{"formula": "W4Pt2Ba3", "sg": "#12", "xc": "ML-r²SCAN", "energy of formation [eV/atom]": -0.10}